BiPaF8 (space group Pnma), (201) surface; ML-r2SCAN+rVV10; surface formation energy: 0.37 J/m^2
Ba₂Ga₃Te₂Pt₂Au (space group P4mm); ML-r2SCAN+rVV10; K_0: 68 GPa
Ba₃CuZn₃ (space group Imm2), (112) surface; ML-r2SCAN+rVV10; workfunction: 2.58 eV
AlCu₃Sn₂N₃ (space group Pca2₁), (100) surface; ML-PBEsol; workfunction: 4.61 eV
Mg₃InN₃ (space group P6₃/mmc); ML-r2SCAN; r2SCAN electronic dielectric constant: 5.81
Zr₂CdTl (space group Cmmm), (111) surface; ML-PBEsol; surface formation energy: 1.42 J/m^2
LiSrP (space group Pnma), (100) surface; ML-r2SCAN+U; surface formation energy: 0.80 J/m^2
amorphous phosphorus hafnium oxide (Hf/(P+Hf) = 0.08); ML-r2SCAN with HSE06's shift (remark: a learned potential made the glass; this method failed a lab check); estimated optical band gap E_g from the Tauc plot: 6.87 eV
La₂BiO₂ (103)/ε-GaSe (0001); ML-r2SCAN+rVV10 with HSE06 band edges (remark: this method failed a lab check); electron injection barrier: 0.17 eV
amorphous Al48Co40Bi12; ML-r2SCAN (remark: a learned potential made the glass; the modulus is about 15% above a fully relaxed glass's); modulus of elasticity in tension: 106 GPa
interface between Y and c-BN (110); ML-r2SCAN; interface energy: 1.04 J/m^2
Ta₅Mo₄Re (space group P4/mmm); ML-r2SCAN; K_0: 253 GPa
AgHgSe (space group C2/m), (201) surface; ML-r2SCAN; IP: 5.50 eV
IrP2 (space group P21/c), P vacancy; ML-r2SCAN with HSE06 band edges (remark: further charges may be stable); E(0/-1) - E_VBM: 0.83 eV
Ca₂C₅N₈ (space group Pmn2₁), (100) surface; ML-r2SCAN+rVV10; IP: 6.16 eV
Si₁₋ₓGeₓ (x = 0.84375)/Al₀.₃₁₂₅Ga₀.₆₈₇₅As₀.₆₂₅P₀.₃₇₅ heterojunction (substrate: GaAs(110)); ML-HSE06 + spin-orbit coupling (remark: this method failed a lab check); valence band step from the second layer to the first layer: 0.81 eV